* InBiTe₃ (P2₁/m, monoclinic), Beᵢ: an ML model of the study of a defect (r²SCAN+rVV10, against HSE06's band edges) (remark: further charges may be stable) ΔE_f of the defect at midgap under optimal growth conditions for its formation 0.8 eV
* SePdZn₂ (F4̄3m, cubic), (110) face: ML-RPBE ΔE_H (RPBE) 0.3 eV
* C₈H₁₂Cl₄FeN₆ (P1̄, triclinic), v_Cl×, Cl-rich: ML-r²SCAN+rVV10 formation enthalpy 3.3 eV
* HfRbCs₃O₄ (Ima2, orthorhombic), at 300 K: ML-r²SCAN+rVV10 isotope-pure lattice thermal conductivity (LTC) 0.7 W/m·K